Likewise, Nb3.95Ta0.05N4.6O0.48 possesses an ML-estimated rigidity modulus of 156 GPa.

Likewise, Er2CoI4O8 possesses an ML-estimated rigidity modulus of 38.6 GPa.

Likewise, Ti0.9Fe0.1C0.96 possesses an ML-estimated rigidity modulus of 177 GPa.

Likewise, P6/mmm Nb0.909Al1.97Yb0.03 possesses an ML-estimated rigidity modulus of 72 GPa.